Crystal, Symmetry, Functional, Result
Ti6TaPt5, P2/m, ML-r2SCAN, modulus of rigidity 80 GPa
(001) Cu11Pd7Si2 surface, #1, "ML-BEEF-vdW, on RPBE's structures", BEEF-vdW hydrogen adsorption energy E_ads -0.16 eV